Surrogate-model predictions

Within surrogate r2SCAN+rVV10, a tetragonal ZrO$_2$ (001)/monoclinic ZnV$_2$O$_6$ (10$\bar{1}$) junction is found to have a work of separation of 0.91 J/m².
a γ′-Cu$_3$Al (001)/cubic La (100) junction was studied in surrogate r2SCAN+rVV10, where its work of separation equals 2.39 J/m².
Within surrogate r2SCAN+rVV10, R-3m SrSn2As2(0001) on Fd-3m LaRu2(100) is found to have a work of separation of 1.88 J/m².
Within surrogate r2SCAN+rVV10, a zircon-type HfSiO$_4$ (101)/orthorhombic YF$_3$ (010) junction is found to have a work of separation of 0.94 J/m².
Within surrogate r2SCAN+rVV10, Y (0001)/GaN (11$\bar{2}$0) (wurtzite structure) (remark: this method failed its lab check) is found to have a work of separation of 2.86 J/m².
Fd-3m LuRh2(110) on Im-3m Ir3Ge7(110) was studied in surrogate r2SCAN+rVV10, where its work of separation equals 3.68 J/m².
Within surrogate r2SCAN+rVV10, Bi (0001)/TaN-ended Ta$_2$N (10$\bar{1}$1) (ε-Fe2N structure) (remark: this method has passed no lab check, and failed one on pairs that react) is found to have a work of separation of 1.32 J/m².
an orthorhombic TlF$_3$ (010)/tetragonal YPO$_4$ (110) junction was studied in surrogate r2SCAN+rVV10, where its work of separation equals 1.12 J/m².